ML estimates for materials that may not exist (not calculations):

Calculations on a SrSnO3/Ba0.5Pb0.5Hf0.75Sn0.25O3 heterostructure (substrate: La0.5Bi0.5ScO3(001)) with an ML model of a dielectric-dependent hybrid + SOC (remark: this method failed a lab check) yield a conduction band step from SrSnO3 to Ba0.5Pb0.5Hf0.75Sn0.25O3 of 0.97 eV.

With ML-r2SCAN+rVV10, we obtain for cubic TiN(100)/orthorhombic Ta5B6(111) (remark: this method failed a lab check) a W_sep of 2.50 J/m^2.

With ML-r2SCAN+rVV10, we obtain for Al6Cd3Te13Zn [Pc] a r2SCAN-BTE orientationally averaged lattice thermal conductivity at 300 K in the isotopically pure limit of 2.55 W/(m·K).

Calculations on Br6CdRbSb [P312] with ML-r2SCAN+rVV10 yield a hole effective mass mh* of 8.7 m_0.

With ML-r2SCAN, we obtain for CrNi2Pt [I-4m2] an estimated band gap Eg of 0.00 eV.

Calculations on Fe2O6TbY [Pmc21] with ML-r2SCAN yield a high-frequency dielectric constant ε∞ of 5.67.

With an ML model of a dielectric-dependent hybrid + SOC, we obtain for a β-Al0.5In0.25Ga1.25O3/β-(Al0.375Ga0.625)2O3 heterostructure (substrate: β-Si1.5In0.5O3(001)) (remark: this method failed a lab check) a valence band step from β-Al0.75Ga1.25O3 to β-Al0.5In0.25Ga1.25O3 of 0.11 eV.

Calculations on the (111) surface of YPt3 [Pm-3m] with ML-RPBE yield a RPBE Ead(OH) of -0.21 eV.